A fitted model's guesses for possibly hypothetical materials (not simulated directly):

* Li(NH$_3$)$_2$Cl (space group C2/c): ML-r²SCAN and r²SCAN+rVV10 optical polarizability 8 Å³ per formula unit
* Na2NbCu3As2Se6 (space group P4/nmm): ML-DFT-r2SCAN optical polarizability 50 Å³ per formula unit
* Zn$_2$SeS (space group P3m1): ML-r²SCAN and r²SCAN+rVV10 optical polarizability 12 Å³ per formula unit
* BaMnCrS4 (space group C2/c): ML-DFT-HSE06 optical polarizability 25 Å³ per formula unit
* Ca$_2$ZnMoO$_6$ (space group R3): ML-DFT-HSE06 optical polarizability 15 Å³ per formula unit
* GeCl$_2$ (germanous chloride) (space group P$\bar{3}$m1): ML-DFT-HSE06 optical polarizability 9 Å³ per formula unit
* Sr$_4$Zr$_4$GeO$_{13}$ (space group Cmce): ML-PBEsol+U optical polarizability 42 Å³ per formula unit
* SrCaHf$_2$V$_4$O$_{16}$ (space group P1): ML-DFT-r2SCAN optical polarizability 39 Å³ per formula unit